# Learned estimates of DFT results for real and hypothetical materials

ML-r2SCAN+rVV10 run on amorphous Ta2O5–WO3 (83.5 mol% Ta2O5, 16.5 mol% WO3) (remark: a learned potential made the glass) finished: mass per unit volume = 7.23 g/cm^3
ML-r2SCAN+rVV10 run on amorphous Sb15Te55Se30 (at.%) (remark: a learned potential made the glass) finished: mass per unit volume = 5.51 g/cm^3
ML-r2SCAN+rVV10 run on amorphous Si58Hf25Al17 oxide (remark: a learned potential made the glass) finished: mass per unit volume = 3.99 g/cm^3
ML-r2SCAN+rVV10 run on amorphous ZnO–HfO2–MgO (56 mol% ZnO, 28 mol% HfO2, 16 mol% MgO) (remark: a learned potential made the glass) finished: mass per unit volume = 6.62 g/cm^3
ML-r2SCAN+rVV10 run on amorphous Sb27Se73 (at.%) (remark: a learned potential made the glass) finished: mass per unit volume = 4.97 g/cm^3
ML-r2SCAN+rVV10 run on amorphous Ga18Ge26Se46Hf10 (remark: a learned potential made the glass) finished: mass per unit volume = 5.61 g/cm^3
ML-r²SCAN run on amorphous Ir41Ge29Zr30 (remark: a learned potential made the glass) finished: mass per unit volume = 11.78 g/cm^3
ML-r2SCAN+rVV10 run on amorphous Si57Te27S16 (at.%) (remark: a learned potential made the glass) finished: mass per unit volume = 3.36 g/cm^3
ML-r2SCAN+rVV10 run on amorphous Ga39Ge15Se29S17 (remark: a learned potential made the glass) finished: mass per unit volume = 4.59 g/cm^3
ML-r2SCAN+rVV10 run on amorphous ZnO–MgO–Al2O3 (71.9 mol% ZnO, 24 mol% MgO, 4.2 mol% Al2O3) (remark: a learned potential made the glass) finished: mass per unit volume = 4.70 g/cm^3
ML-r2SCAN+rVV10 run on amorphous Fe42Ti31Y20Al7 oxide (remark: a learned potential made the glass) finished: mass per unit volume = 4.66 g/cm^3
ML-r2SCAN+rVV10 run on amorphous La54B46 oxynitride with 39% N (remark: a learned potential made the glass) finished: mass per unit volume = 5.17 g/cm^3
ML-r2SCAN+rVV10 run on amorphous In63Ga22Al15 oxide (remark: a learned potential made the glass) finished: mass per unit volume = 6.07 g/cm^3
ML-r2SCAN+rVV10 run on amorphous Ge12Te23Se56S9 (at.%) (remark: a learned potential made the glass) finished: mass per unit volume = 4.48 g/cm^3
ML-r2SCAN+rVV10 run on amorphous Hf49Zr22Ti20Sc9 oxide (remark: a learned potential made the glass) finished: mass per unit volume = 7.13 g/cm^3
ML-r2SCAN+rVV10 run on amorphous GeO2-ZrO2-HfO2 (molar ratio 53:32:15) (remark: a learned potential made the glass) finished: mass per unit volume = 5.30 g/cm^3